# ML estimates for real and hypothetical materials

With ML-r2SCAN with HSE06 band edges, we obtain for TaCr2 on InAlAs2(001) (remark: this method failed a lab check) an electron barrier of 0.63 eV. With ML-r2SCAN with HSE06 band edges, we obtain for the VP4–β-Ga2O3(001) interface (remark: this method failed a lab check) an electron barrier of 0.42 eV. Calculations on the TaNi3–Si(001) interface, with Er segregated at the interface with ML-r2SCAN with HSE06 band edges (remark: this method failed a lab check; 4f levels left out) yield an electron barrier of 0.39 eV. Calculations on the Pd2Ga–InAs(001) interface with ML-r2SCAN with HSE06 band edges (remark: this method failed a lab check) yield an electron barrier of -0.31 eV.